Surrogate-model predictions (not simulated directly)

With ML-r2SCAN meta-GGA, we obtain for the (001) surface of CaLaAl3O7 (P21) (from the bulk band edges) an ionization potential of 7.1 eV.